Learned estimates of DFT results:

Sb0.08Te0.66Se0.26 glass by ML-r2SCAN with HSE06's shift (remark: a learned potential made the glass; this method failed a lab check) -> estimated optical band gap (Tauc) 0.58 eV